Here, Li4Zr3Nb16 has an ML-estimated Debye temperature θ_D of 323 K. Here, Sm(AuGe)2 has an ML-estimated room-temperature resistivity of 11.8 μΩ·cm.